Machine-learning estimates, not calculations

crystal, space group, case, method, remark, E(1-/3-) - E_VBM [eV]
orthorhombic HfO2 (hafnium oxide), #29, defect pair of an yttrium-for-hafnium substitution and a beryllium-for-hafnium substitution, ML-predicted HSE06 hybrid DFT, shallow levels aren't counted, 1.87